Output of a DFT surrogate for materials that may not exist.

## calcium orthoarsenate (space group P21/c)
ML-hybrid DFT (HSE06) results
electronic dielectric constant: 2.8

## ordered AlSb0.25As0.75 (space group P-43m)
ML-DFT (r2SCAN) results
optical dielectric constant calculated with r2SCAN: 9

## LaHfSbO6 (space group P312)
ML-hybrid DFT (HSE06) results
electronic dielectric constant: 3.6

## NbAlInO5 (space group Cm)
ML-DFT (r2SCAN) results
electronic dielectric constant: 4.9

## AgZnAlS3 (space group Cm)
ML-DFT (r2SCAN) results
electronic dielectric constant: 5.4

## RbNaDy2O4 (space group R-3m)
ML-hybrid DFT (HSE06) results
electronic dielectric constant: 3.3

## BiInSe3 (space group R3m)
ML-hybrid DFT (HSE06) results
electronic dielectric constant: 12

## stoiberite (Cu5V2O10)
ML-HSE06, on the structure from r2SCAN+U results
electronic dielectric constant: 4.5

## PbTmCuSe3 (space group Pnma)
ML-DFT (r2SCAN) results
electronic dielectric constant: 10

## Ge2TiO6 (space group P-31m)
ML-hybrid DFT (HSE06) results
electronic dielectric constant: 4.8

## Cs2SnTeS3O14 (space group P-1)
ML-DFT (r2SCAN) results
electronic dielectric constant: 2.8

## Sc2Zr2O7 (space group Fd-3m)
ML-DFT (r2SCAN) results
optical dielectric constant calculated with r2SCAN: 4.9

## lanthanum lutetium oxide (space group R3c)
ML-B3LYP results
electronic dielectric constant: 4.0

## strontium metavanadate (space group P2/m)
ML-DFT (r2SCAN) results
optical dielectric constant calculated with r2SCAN: 4.2

## Sc2Si2O7 (space group C2/m)
ML-DFT (r2SCAN) results
optical dielectric constant calculated with r2SCAN: 3.3

## FrK2VO4 (space group I-42m)
ML-hybrid DFT (HSE06) results
electronic dielectric constant: 2.7